## amorphous Hf20.6Sc10.1La9.7O37.6N22.1
ML-r2SCAN+rVV10 results
remark: a learned potential made the glass
Young's modulus: 125 GPa